ML-r²SCAN+rVV10 predicts that the (001) face of BaYLiS3 [Pnma, #62] has an ionization energy of 4.4 eV.
ML-r²SCAN predicts that the (100) surface of K2Ni2(SO4)3 [P213] has an ionization energy of 6.4 eV.
ML-r²SCAN+rVV10 gives the (010) face of KNO [Imm2, #44] an ionization energy of 3.3 eV.
ML-r²SCAN+U predicts that the (01-12) face of Ni3TeO6 [R3, #146] has an ionization energy of 6.2 eV.
ML-r²SCAN gives the (101) face of Al2Se5 [P-42_1c, #114] an ionization energy of 5.8 eV.
ML-r²SCAN+rVV10 predicts that the (011) face of Ba2CuSe3 [Pnma, #62] has an ionization energy of 3.8 eV.
ML-r²SCAN predicts that the (011) surface of Mg2AlF8 [Pc] has an ionization energy of 9.4 eV.
ML-r²SCAN predicts that the (001) surface of Be2Mn2Ga3Rh5Se16 [P2/m] has an ionization energy of 5.4 eV.
ML-r²SCAN predicts that the (20-1) surface of ZrTcO4 [C2/m] has an ionization energy of 5.9 eV.
ML-r²SCAN+rVV10 predicts that the (10-14) face of norsethite BaMg(CO3)2 [R-3m, #166] has an ionization energy of 5.9 eV.
ML-r²SCAN gives the (01-11) face of Na2BaTe2 [P-3m1, #164] an ionization energy of 4.5 eV.
ML-r²SCAN predicts that the (011) face of ordered Ge0.4375Si0.5625 [Pm, #6] has an ionization energy of 5.0 eV.
ML-r²SCAN+D4 predicts that the (0001) face of Ag2TeBr6 [P-31m, #162] has an ionization energy of 6.6 eV.
ML-r²SCAN predicts that the (001) face of NaZnSiO2(BO3) [I4, #79] has an ionization energy of 5.5 eV.
ML-r²SCAN+rVV10 gives the (111) face of K2PbThS4 [P2/m, #10] an ionization energy of 4.6 eV.
ML-r²SCAN predicts that the (110) face of tapiolite-(Mn) (MnTa2O6) has an ionization energy of 6.0 eV.